Values estimated by a neural network for possibly hypothetical materials (not first-principles results)

- Bi3Ga on a-ZrO2: ML-DFT-r2SCAN (remark: a learned potential made the glass; this method failed a lab check) gate electrode EWF 4.2 eV
- Al0.8Si0.15Y0.05O1.013N0.375 glass: ML-r²SCAN+rVV10 (remark: a learned potential made the glass) modulus of elasticity 168 GPa
- Ge35Te38S27 glass: ML-r²SCAN+rVV10 (remark: a learned potential made the glass) density 4.5 g cm⁻³
- AgGa2Al3 (C2/m): ML-DFT-r2SCAN Drude plasma frequency 8.2 eV
- RuAl(110) on an AlF3(11−20) (rhombohedral trifluoride type) substrate: ML-r²SCAN+rVV10 (remark: this method failed a lab check) W_sep 0.4 J/m^2
- Cr3N (Pnma), (001) surface: ML-BEEF-vdW, on RPBE's structures O adsorption energy (BEEF-vdW) -1.9 eV
- I41/a CaMoO4(101) on R3m MoS2(0001): ML-r²SCAN+rVV10 with HSE06 band edges valence band lineup (CaMoO4 measured from MoS2) -1.3 eV
- Cd2Ca3P2Se2 (#58): ML-DFT-r2SCAN high-frequency dielectric constant ε∞ (r2SCAN) 7.1